Values estimated by a neural network for materials that may not exist:

ML-r²SCAN gives a neutral In vacancy in TmInO3 in Pnma (In-rich) an energy of formation of 8.16 eV. an ML model of the study of adsorption in HSE06 (starting from r2SCAN's structures) gives the (100) surface of CaGa2SnAs4 in I-4 a HSE06 ΔE$_{ads}$(H) of 0.04 eV. ML-r²SCAN predicts that CrAuSe$_{2}$ in R-3m, #166 has a heat of formation of -0.55 eV atom⁻¹. ML-r²SCAN gives amorphous Co$_{0.92}$B$_{0.08}$ alloy (remark: a learned potential made the glass) an E$_{form}$ of 0.10 eV atom⁻¹. ML-r2SCAN+rVV10 predicts that amorphous In62Zn29Al9 oxide (remark: a learned potential made the glass) has an E$_{form}$ of -1.85 eV atom⁻¹. ML-HSE predicts that ScV3Si3BO16 in P-4m2 has a predicted E$_{gap}$ of 2.38 eV. ML-DD-r2SCANH gives ScGaO$_{3}$ in Pnma, #62 a predicted E$_{gap}$ of 6.93 eV. an ML model of an optimally tuned hybrid with spin-orbit coupling predicts that Ag2MnGeS4 in I-42m has a predicted E$_{gap}$ of 2.41 eV. ML-r2SCAN+rVV10 gives K$_{2}$PbSnBr$_{2}$Cl$_{4}$ in P2$_{1}$/m, #11 a bulk modulus K of 19.2 GPa. ML-r2SCAN with HSE06 band edges gives a Sc$_{3}$CoC$_{4}$/AlN(000-1) Schottky junction (remark: this method failed a lab check) an n-type Schottky barrier of 1.72 eV. ML-r²SCAN gives an Au$_{5}$Sn/AlGaSb$_{2}$(001) Schottky junction an energy per unit interface area of 0.07 J m-2. ML-HSE06+SOC gives the interface of In$_{0.125}$Al$_{0.875}$As with In$_{0.375}$Ga$_{0.625}$Sb on InP(001) (remark: this method failed a lab check) a valence band offset ΔE$_{v}$ (positive if lower in In$_{0.375}$Ga$_{0.625}$Sb) of -1.35 eV. ML-r2SCAN+rVV10 gives the (111) surface of La2YAl7 in P-4m2 a γ$_{surf}$ of 1.20 J m-2. ML-r2SCAN+rVV10 predicts that NaYS$_{2}$(10-14) deposited on rhombohedral InSe(0001) (remark: this method failed a lab check) has a work of interfacial separation of 0.30 J m-2. ML-r2SCAN+rVV10 predicts that Rb$_{2}$SnAs$_{2}$O$_{6}$ in P-3m1, #164 has a bulk modulus K of 61 GPa. ML-r2SCAN+rVV10 predicts that V$_{7}$SbO$_{20}$ in P4/n, #85 (at T = 300 K) has a lattice thermal conductivity κ$_{pure}$ of isotopically pure material of 3.8 W m-1 K-1.